ML-r²SCAN gives an isolated Ru solute atom in Al in No. 225 a solution energy referenced to the solute's elemental chemical potential of -1.84 eV. ML-r2SCAN with HSE06 band edges predicts that YPt3 on AlGaN2 (000-1) (remark: this method failed a lab check) has a Schottky barrier Φn of 2.40 eV. ML-r2SCAN+rVV10 with HSE06 band edges gives Cu2ZnSiTe4 (110) on a NbFeSb (110) substrate a valence band offset of Cu2ZnSiTe4 with respect to NbFeSb of 0.12 eV. ML-HSE gives Ba7Co7F34 in No. 12 an estimated bandgap energy of 2.12 eV. ML-r²SCAN gives a (001)-oriented surface of Ta6Ti2Mn3NiW2 in No. 10 a workfunction of 4.26 eV. an ML model of a learned potential gives Ge30Si7As14Se49 glass (at.%) a ρ of 4.29 g cm⁻³. ML-r²SCAN gives Li23PdO12 in No. 25 a formation energy from the elements of -1.85 eV atom⁻¹. ML-r²SCAN predicts that an isolated Sn solute atom in Re in No. 194 has a solution energy referenced to the solute's elemental chemical potential of 1.31 eV. ML-HSE predicts that the (131) surface of HfZrSe2O8 in P1 (from the bulk band edges) has an ionization potential (IP) of 7.70 eV. ML-r²SCAN gives HfO2–La2O3–MgO glass (89.6 mol% HfO2, 4.2 mol% La2O3, 6.2 mol% MgO) (remark: a learned potential made the glass) a dielectric constant κ (static) of 19.5. ML-HSE06 with spin–orbit coupling gives the InxAl1−xP (x = 0.625)/In0.25Ga0.75As0.3125P0.6875 heterojunction, pseudomorphic on GaAs(001) (remark: this method failed a lab check) a conduction band offset of In0.25Ga0.75As0.3125P0.6875 with respect to In0.625Al0.375P of -0.15 eV. ML-r²SCAN gives a (10-1)-oriented surface of Ge3AsTe6 in No. 11 a workfunction of 4.68 eV.